Surrogate-model predictions

Compound	Space group	System	Method	Result
C	Fd-3m	B migration by the interstitial mechanism, diamond-cubic, charge -2	estimated r2SCAN	migration barrier 2.68 eV
4H-SiC	-	complex of H substituting for Si and N at a site normally held by C at nearest-neighbour separation	estimated HSE06	charge-conserving binding energy for H_Si(-3) + N_C(+1) → H_Si–N_C(-2) 2.58 eV